Neither calculated nor measured, every value below is a machine-learned model's estimate of what the named method would find. Some random noise has been added.

The table lists the ML-predicted HSE06 hybrid DFT binding energy for neutral defects (isolated defects minus complex) for v(O)-Be(Sc) in cubic Sc2O3 (Ia-3, cubic) as 4.55 eV.
Turning to the Sn (100)-on-C-terminated WC (0001) interface carrying nitrogen at an areal density of 8.5 nm^-2 (remark: this method has passed no lab check, and failed one on pairs that react), the ML-predicted r2SCAN+rVV10 relaxed work of adhesion amounts to 2.1 J/m^2.
Turning to the Ni_i defect held at a vacant site bordered by two C in substitutional positions in diamond-cubic germanium (Fd-3m), the ML-predicted HSE06 hybrid DFT neutral-interstitial binding energy amounts to 3.1 eV.
ML-predicted HSE06 hybrid DFT predicts the pairing energy (> 0 is attractive) for neutral defects for a Zn–Be defect pair (Zn_Si–Be_Si) in diamond cubic silicon to be 0.93 eV.
Checked the ML-predicted r2SCAN meta-GGA interface segregation energy (referenced to the dopant inside the semiconductor, negative if the best interface site attracts it) for bismuth occupying one Si site located at the Si (110)/TiIr boundary (remark: an idealized interface) and got -1.45 eV.
[ML-predicted r2SCAN+rVV10] The relaxed work of adhesion for LaAlO₃ (112̄0) covered first with carbon at 7.4 atoms per nm² and then with W (110) (remark: this method failed a lab check: a work of adhesion's change between two substrates) is 1.4 J/m^2.
